These calculated values have been blurred a little, so none is exact.

For ScN(001) covered by AgMg(110) (remark: this method failed its lab check), the interfacial work of separation expected from approximate r2SCAN+rVV10 is 1.1 J m⁻².
The entry for Al2O3 with a crystalline WZrN2 metal gate, with 7 interfacial O atoms per nm² (remark: a learned potential made the glass; doubtful) records the approximate r2SCAN with HSE06 band edges hole injection barrier as 3.50 eV.
As for interstitial Cu at the InAs/GaSb(001) interface (1.33×10¹⁴ cm⁻²), the E_rel of an interstitial in the InAs interior vs. the main interface site with approximate r²SCAN comes out at 0.01 eV.
Density functional theory with approximate r²SCAN puts the impurity segregation energy (interface minus bulk Si0.5Ge0.5) for substitutional Bi on Ge or Si sites at the Si0.5Ge0.5/Ge(001) interface (1.55×10¹⁴ cm⁻²) (remark: the alloy is an ordered stand-in) at 0.1 eV.
Based on approximate r2SCAN (VASP, relaxed, k points: 4), the electron injection barrier shift for As for Si in plane 1 (site 1, with 1 Co and 3 Si as neighbours) at a contact of amorphous Co0.50Si0.50 on Si, sample 2 is estimated at about -0.23 eV.
For S incorporated on the As sublattice at the Al0.5Ga0.5As-on-GaAs(001) interface (1.56×10¹⁴ cm⁻²), we find the approximate HSE E_rel (As site, Al0.5Ga0.5As atomic layer 2, main interface site = 0) to be about -0.01 eV.
At the approximate r²SCAN level, the relative energy of the most stable configuration found at 4.28 Å separation (q = 0, closest pair set to zero) for a nitrogen substitutional on oxygen adjacent to a zirconium substitutional on indium in c-indium(III) oxide is 0.45 eV.
Question: For a sulfur substitutional on carbon adjacent to oxygen in an interstitial position in 4H-silicon carbide (remark: at or just beyond a band edge in HSE06), what is the trap depth Ec − Et (1-/0) in approximate HSE? Answer: -0.48 eV.
For the Ec(WTeSe) - Ec(BiTeCl) of WTeSe on BiTeCl (remark: unreliable, as it has next to no gap), approximate r2SCAN+rVV10 with HSE06 band edges yields 1.35 eV.
The short answer is that the approximate HSE Eb (positive = bound) for neutral pair from neutral constituents for Mg on Hf's site next to Ti on Hf's site in monoclinic HfO2 (P21/c) is about 0.03 eV.
For IrTe2 on ZnO(000-1) (remark: this method failed its lab check), the approximate r2SCAN with HSE06 band edges electron injection barrier is 2.12 eV.
